Machine-learning estimates, not calculations

interface between La(001) and TaN(112̄0) (ε-TaN type) / surrogate r²SCAN+rVV10 (remark: this method has passed no lab check, and failed one on pairs that react) / work of separation 2.6 J/m2
ZrS(001) (P4/nmm)/Ni₃Sn₄(100) (C2/m) interface / surrogate r²SCAN+rVV10 / work of separation 1.58 J/m2
PtTe(0001) (R3̄m)/Ba₃P₄(010) (Fdd2) interface / surrogate r²SCAN+rVV10 (remark: this method failed a lab check: work of separation) / work of separation 0.65 J/m2
MnF₂(101) (P4₂/mnm)/LaBO₃(011) (Pnma) interface / surrogate r²SCAN+rVV10 / work of separation 0.83 J/m2
TiRe(110) (Pm3̄m)/Ba₅Sb₄(201) (Cmce) interface / surrogate r²SCAN+rVV10 (remark: this method failed a lab check: work of separation) / work of separation 2.17 J/m2
Ga₂O₃(100) (C2/m)/GaSb(110) (F4̄3m) interface / surrogate r²SCAN+rVV10 / work of separation 0.27 J/m2
La(100) (Fm3̄m)/Hf₂Ge(101) (I4/mcm) interface / surrogate r²SCAN+rVV10 / work of separation 2.34 J/m2
R-3m HgIn(01-12) on C2/m Pt3Si(11-1) / surrogate r²SCAN+rVV10 / work of separation 2.34 J/m2
Pm-3m SrTl(111) on P-3m1 Ba5Ta4O15(0001) / surrogate r²SCAN+rVV10 (remark: this method failed a lab check: work of separation) / work of separation 1.53 J/m2
ZrTe₃(001) (P2₁/m)/KNiF₃(100) (Pm3̄m) interface / surrogate r²SCAN+rVV10 (remark: this method failed a lab check: work of separation) / work of separation 0.45 J/m2
NbB(010) (Cmcm)/Zr₂Se(100) (Pnnm) interface / surrogate r²SCAN+rVV10 / work of separation 2.82 J/m2
LiNbO₂(0001) (P6₃/mmc)/KI(110) (Fm3̄m) interface / surrogate r²SCAN+rVV10 / work of separation 0.45 J/m2
Ti(101̄1) (P6₃/mmc)/TiN(100) (Fm3̄m) interface / surrogate r²SCAN+rVV10 / work of separation 3.47 J/m2
TmTl(110) (Pm3̄m)/BaBiO₃(111) (C2/m) interface / surrogate r²SCAN+rVV10 (remark: this method failed a lab check: work of separation) / work of separation 3.68 J/m2
P42/ncm AuBr(001) on I4/m Ba2CaWO6(110) / surrogate r²SCAN+rVV10 / work of separation 0.43 J/m2
Pm-3m HfRu(100) on I41/a CaZnF4(001) / surrogate r²SCAN+rVV10 (remark: this method failed a lab check: work of separation) / work of separation 2.47 J/m2
BiFeO₃(112̄0) (R3c)/CdTe(110) (F4̄3m) interface / surrogate r²SCAN+rVV10 / work of separation 0.56 J/m2
NbIr₃(110) (Pm3̄m)/Hf₃Ge(110) (P4₂/n) interface / surrogate r²SCAN+rVV10 / work of separation 6.39 J/m2
Fm-3m TiN(100) on Pm-3m HoTl(100) / surrogate r²SCAN+rVV10 / work of separation 2.06 J/m2
Sn(100) (I4₁/amd)/Sb(011̄5) (R3̄m) interface / surrogate r²SCAN+rVV10 / work of separation 0.61 J/m2
Fm-3m PaAs(100) on Pm-3m Ni3Si(111) / surrogate r²SCAN+rVV10 / work of separation 3 J/m2
interface between Ga(010) and HfO₂(001) (tetragonal zirconia type) / surrogate r²SCAN+rVV10 (remark: this method failed a lab check: a work of adhesion's change between two substrates) / work of separation 0.9 J/m2
TiAl(101) (P4/mmm)/La₂Pd₂O₅(110) (P4₂/m) interface / surrogate r²SCAN+rVV10 (remark: this method failed a lab check: work of separation) / work of separation 2.98 J/m2
Ag₂F(011̄1) (P3̄m1)/HfH₂(101) (I4/mmm) interface / surrogate r²SCAN+rVV10 / work of separation 2.25 J/m2